These calculated values have been blurred a little, so none is exact.

As for Sc replacing Ga or In at the interface of In0.5Ga0.5As grown on InP(001) (1.43×10¹⁴ cm⁻²), the energy difference ΔE (Ga site in the bulk-like region of In0.5Ga0.5As minus main interfacial site) with approximate HSE06 comes out at 0.25 eV.
The table lists the approximate HSE06 binding energy Eb for neutral defects (positive if bound) for the N(As)-Si(Ga) complex in zinc-blende gallium(III) arsenide as about -0.54 eV.
As for vacancy-assisted diffusion of substitutional As on N sites in Si2N2O (disilicon dinitride oxide) (Cmc2_1, orthorhombic, q = +1) (remark: The program warned of excitonic_instability at the lowest form or on the highest hop, so an electronic state may not be the lowest; At the highest saddle the closed shell isn't the lowest electronic state), the migration energy barrier along the [0 0 1] direction with approximate r2SCAN comes out at 4.90 eV.
Entry for In0.5Ga0.5As on InP(001) with H incorporated interstitially at the interface (1.43×10¹⁴ cm⁻²): approximate r2SCAN energy change on moving the impurity from the interior of InP to the interior of In0.5Ga0.5As = about -0.09 eV.
Estimated valence band offset of Ge2ON2 with respect to SiO2 for orthorhombic Ge2ON2(100)/SiO2(101) [I-42d] (approximate r²SCAN+rVV10 with HSE06 band edges): 0.85 eV.
System: a Sn(100)/SiO2(110) (rutile type) stack; functional: approximate r²SCAN+rVV10 with HSE06 band edges; electron barrier height: 3.39 eV.
Approximate r²SCAN+rVV10 with HSE06 band edges | WSi2N4 monolayer contacted by VTe2 (remark: this method failed a lab check: a barrier's change between two contacts, against spectra) | electron barrier height | 1.9 eV
Turning to the Si(Al)-Ti(Al) complex in w-aluminium nitride, the approximate HSE06 transition level ε(+1/+2) measured from the VBM amounts to 3.16 eV.
System: vacancy-assisted diffusion of substitutional Si on Al sites in Al2O3 (aluminium oxide) (R-3c, corundum, q = -2); functional: approximate r2SCAN; energy of the highest-lying transition state in which the impurity atom moves: 2.64 eV.
Property: activation energy of the diffusion coefficient; system: vacancy-assisted diffusion of substitutional Re on Ta sites in Ta (tantalum metal) (Im-3m, bcc); approximate r2SCAN value: 5.0 eV.
The short answer is that the approximate HSE06 transition level ε(+1/+2) measured from the VBM for Nb on Zr's site next to interstitial O in monoclinic ZrO2 (P21/c) (remark: Nb_Zr–O_i(+1) is lower with its parts further apart) is 1.29 eV.
Within the approximate r2SCAN approximation, the migration barrier for 3D percolation for He interstitial migration in GaSb (gallium(III) antimonide) (F-43m, zinc-blende, q = 0) takes the value about 1.0 eV.
For the Mg(Ti)-Y(Ti) complex in anatase titania (I4_1/amd) (remark: the host may rearrange around Mg_Ti–Y_Ti(+1); a lower state of Mg_Ti–Y_Ti(+1) may be missing; the host may rearrange around Mg_Ti–Y_Ti(0)), we find the approximate HSE06 transition level ε(0/+1) measured from the VBM to be about 1.1 eV.
[approximate HSE06] The metastable transition level ε(+2/+3) measured down from the CBM for the Fe(Ga)-N(O) complex in β-gallia (remark: Fe_Ga–N_O(+2) has rearranged away from the named sites; the host may rearrange around Fe_Ga–N_O(+2)) is 3.4 eV.
